# Values estimated by a neural network for possibly hypothetical materials (not simulated directly)

Calculations on S74Ge14Se8Si4 glass with ML-r2SCAN+D3 (remark: a learned potential made the glass) yield an estimated band gap excluding tail states of 2.36 eV.
Calculations on S57Ge31Se12 glass with ML-HSE (remark: a learned potential made the glass) yield an estimated band gap excluding tail states of 2.91 eV.
Calculations on amorphous Ge22Si13Se65 with ML-r2SCAN+D3 (remark: a learned potential made the glass) yield an estimated band gap excluding tail states of 1.80 eV.
With ML-r2SCAN+D3, we obtain for S65La21Sb14 glass (remark: a learned potential made the glass) an estimated band gap excluding tail states of 2.03 eV.
With ML-HSE, we obtain for Te55Sb20Se16Ge9 glass (remark: a learned potential made the glass) an estimated band gap excluding tail states of 1.34 eV.
With ML-r2SCAN+D3, we obtain for Se69S16Si15 glass (remark: a learned potential made the glass) an estimated band gap excluding tail states of 1.90 eV.
With ML-r²SCAN, we obtain for GeO2-Al2O3-Y2O3 glass (molar ratio 85.7:9.7:4.6) (remark: a learned potential made the glass) an estimated band gap Eg including band-tail states of 3.68 eV.
With ML-r²SCAN, we obtain for Si0.83Ti0.15Y0.02O1.1N0.59 glass (remark: a learned potential made the glass) an estimated band gap Eg including band-tail states of 1.98 eV.
Calculations on amorphous La75Se16Ti9 oxynitride with 10% N with ML-HSE (remark: a learned potential made the glass) yield an estimated band gap Eg including band-tail states of 3.97 eV.
Calculations on a-Al20Si18.4O51.1N10.5 with ML-HSE (remark: a learned potential made the glass) yield an estimated band gap Eg including band-tail states of 4.65 eV.
With ML-r²SCAN, we obtain for Si0.62Al0.38O1.16N0.43 glass (remark: a learned potential made the glass) an estimated band gap Eg including band-tail states of 3.72 eV.
Calculations on amorphous Al68Ti12Si11Y9 oxide with ML-r²SCAN (remark: a learned potential made the glass) yield an estimated band gap Eg including band-tail states of 3.31 eV.
With ML-r²SCAN, we obtain for SiO2-SrO glass (molar ratio 82:18) (remark: a learned potential made the glass) an estimated band gap Eg including band-tail states of 4.36 eV.
With ML-r²SCAN, we obtain for amorphous Si66Ta34 oxynitride with 11% N (remark: a learned potential made the glass) an estimated band gap Eg including band-tail states of 2.98 eV.
Calculations on amorphous As83Sc17 oxide with ML-HSE (remark: a learned potential made the glass) yield an estimated band gap Eg including band-tail states of 4.57 eV.
With ML-HSE, we obtain for amorphous As10Sc17S73 (remark: a learned potential made the glass) an estimated band gap excluding tail states of 2.66 eV.